Output of a DFT surrogate for materials that may not exist (not first-principles results).

With ML-r2SCAN, we obtain for a-(MgO)$_{0.773}$(La$_{2}$O$_{3}$)$_{0.227}$ (remark: a learned potential made the glass) an energy of formation of -3.03 eV atom⁻¹.

With ML-r2SCAN+rVV10, we obtain for a-Mg$_{30}$Sb$_{18}$Se$_{52}$ (remark: a learned potential made the glass) a ρ of 4.46 g/cc.